Machine-learning estimates, not calculations

## monoclinic HfO2 in P21/c, Si on Hf's site next to interstitial Ni
ML-predicted HSE06 results
binding energy (positive if they attract) (Fermi level at the host's own trapped hole's level): 0.9 eV

## HfZrO4 in Pc, La on Zr's site next to a vacancy of Zr, an ordered alloy
ML-predicted HSE06 results
binding energy (positive if they attract) (Fermi level at the conduction band's bottom): -0.14 eV

## diamond cubic Si in Fd-3m, Pd on Si's site next to interstitial Cl
ML-HSE06 results
binding energy (positive if they attract) (Pd_Si(-1) + Cl_i(+1) → Pd_Si–Cl_i(0)): 1.25 eV

## zinc-blende Si0.5Ge0.5, Nb_Si-B_Si complex, an ordered alloy
estimated HSE06 results
binding energy (positive if they attract) (Fermi level at the conduction band's bottom): -0.02 eV

## α-quartz SiO2 in P3221, interstitial Cu next to interstitial F
ML-estimated HSE06 results
binding energy (positive if they attract) (Cu_i(+1) + F_i(-1) → Cu_i–F_i(0)): 1.45 eV

## CuAu-type In0.5Ga0.5As, As_i-Mg_In complex, an ordered alloy
ML-estimated HSE06 results
binding energy (positive if they attract) (Fermi level at the conduction band's bottom): 0.74 eV

## beta-Si3N4 in P63/m, Ga on Si's site next to P on Si's site
ML-predicted HSE06 results
binding energy (positive if they attract) (Fermi level at the conduction band's bottom): -1.41 eV

## tungstenite (WS2) in P63/mmc, hexagonal, Ca_W-Ba_W complex
surrogate HSE06 results
binding energy (positive if they attract) (Ba_W(-1) + Ca_W(-1) → Ba_W–Ca_W(-2)): 1.17 eV